Within ML-r²SCAN+rVV10, amorphous Ge58Te32Se10 (remark: a learned potential made the glass) is found to have a density of 5.35 g/cm³. amorphous Zr47Al42Hf11 oxide was studied in ML-r²SCAN+rVV10 (remark: a learned potential made the glass), where its density equals 5.21 g/cm³. amorphous Cu–Zr–Si (47 at.% Cu, 32 at.% Zr and 21 at.% Si) was studied in ML-r²SCAN (remark: a learned potential made the glass), where its density equals 6.93 g/cm³. Within ML-r²SCAN+rVV10, amorphous Zr65La35 oxide (remark: a learned potential made the glass) is found to have a density of 5.77 g/cm³. amorphous In0.59Si0.26Ge0.08Zn0.07Ox was studied in ML-r²SCAN+rVV10 (remark: a learned potential made the glass), where its density equals 5.43 g/cm³. amorphous Ti0.74Nb0.15La0.11Ox was studied in ML-r²SCAN+rVV10 (remark: a learned potential made the glass), where its density equals 4.42 g/cm³. Within ML-r²SCAN+rVV10, amorphous Si-Ca-O-N (cation ratio Si:Ca = 92:8, N/(N+O) = 0.46) (remark: a learned potential made the glass) is found to have a density of 2.72 g/cm³. amorphous Ge–Te–Se (31 at.% Ge, 37 at.% Te and 32 at.% Se) was studied in ML-r²SCAN+rVV10 (remark: a learned potential made the glass), where its density equals 4.90 g/cm³. Within ML-r²SCAN+rVV10, amorphous Nb72Te28 oxide (remark: a learned potential made the glass) is found to have a density of 4.61 g/cm³. Within ML-r²SCAN+rVV10, amorphous Nb0.51Ge0.4La0.09Ox (remark: a learned potential made the glass) is found to have a density of 4.31 g/cm³. Within ML-r²SCAN, amorphous Ti29P58B13 (remark: a learned potential made the glass) is found to have a density of 3.91 g/cm³. amorphous La49Pb28Si23 oxide was studied in ML-r²SCAN+rVV10 (remark: a learned potential made the glass), where its density equals 6.27 g/cm³.